Machine-learning estimates for known or invented materials (not calculations):

ML-HSE06 predicts that antisite Ni on the Rb sublattice in Rb2BaCdNi2F10 (space group P-1, #2) (remark: further charges may be stable) has an E(−/0) - E_VBM of 4.83 eV.

ML-HSE06 gives N on O's site in MgSiO3 (space group C2/c) (remark: further charges may be stable) an E(−/0) - E_VBM of 2.52 eV.